Estimates, from a fitted model

# ML-estimated electron effective mass [m₀]; ML-estimated modulus of compression [GPa]; ML-estimated volume per atom [Å³ per atom]; ML-estimated energy gap [electron volts]; ML-estimated linear coefficient of thermal expansion [×10⁻⁶ K⁻¹]
I₃Se is 0.8 8.8 39.2 1.46 43.0
K₂Si₃PtO₉ is 3.4 67 13.86 3.23 12.7
Na8ZrSb4 [Fd-3m] is 1.1 23.2 29.7 0.82 29.4
BiSeCl is 0.38 30.0 27.4 1.52 20.4
BiCl is 0.28 20.1 30.7 0.58 30.1
Ca0.7Ge0.3Se is 0.46 47.5 25.6 2.12 15.6
NaCdSb is 0.15 30.8 27.0 0.50 29.5
Cd1.45In1.09Yb0.01Sn0.45O4 [Fd-3m] is 0.20 157 13.01 2.86 8.6
Cu1.45In1.1Sn0.45Se0.2O3.8 is 0.39 129 12.85 2.17 8.9
Ba₂MgSe₃ is 0.51 41.5 30.6 3.11 15.6
MnAlZnO₄ is 1.4 192 10.19 2.52 7.6
AlZn2InO5 is 0.28 169 11.44 3.59 6.5
Cd₁.₁₅Fe₁.₆₁₅Al₀.₀₈₅Sn₀.₁₅O₄ is 7.9 162 11.94 2.14 7.1
CaAgN is 0.26 86 16.67 1.09 14.4
YSeI is 0.9 22.9 34.2 3.00 17.0
Zn2Si is 0.29 77 17.36 0.90 13.6
FeIn2O4 [Fd-3m] is 0.28 164 12.63 1.95 6.2
KBeAs is 0.40 38.1 22.8 1.64 19.4
ZnPb₂Se₄ is 0.24 33.0 27.1 0.90 15.9
ordered GaI₀.₅Cl₃.₅ is 3.0 10.6 29.8 3.35 25.8
CdFe₂Se₄ is 1.9 35.7 23.4 0.58 11.0
Sr3In2As4 is 0.12 46.3 28.3 0.81 13.6
Cd₃H₄S₂O₁₁ is 0.51 53 11.08 5.24 11.2
TeS is 0.28 17.0 27.7 1.38 27.9
Sc0.066Cd1.45In1.034Sn0.45O4 is 0.20 157 12.86 2.95 9.3
RbTaS₃ is 0.47 29.2 25.5 1.05 23.3
Ga₀.₆₅In₀.₃₅N is 0.15 166 12.76 2.16 4.4
CsZnP₃O₉ is 0.54 37.3 15.75 7.12 14.5
Cu₃InGaO₆ is 0.9 158 11.17 2.08 7.9
MgGeP₂ is 0.37 71 21.9 2.08 4.3
GePt₂Se₄ is 0.31 57 21.0 0.93 11.9
AlBAs2 is 0.38 102 17.90 1.78 4.7